Estimates, from a fitted model

For each compound: ML-estimated elastic stiffness c_33 [gigapascals]; ML-estimated room-temperature thermal conductivity [W/(cm K)]; ML-estimated Debye temperature [kelvins]
Hg₃Ag₂Ga₂ZnTe₈ = 64 0.0075 160
FMg₂ = 102 0.488 490